Estimated by a model fitted to DFT

diamond cubic Si [Fd-3m], Ag at a site normally held by Si adjacent to Ag occupying one Si site
functional: surrogate HSE06
binding energy for all-neutral constituents: 1.71 eV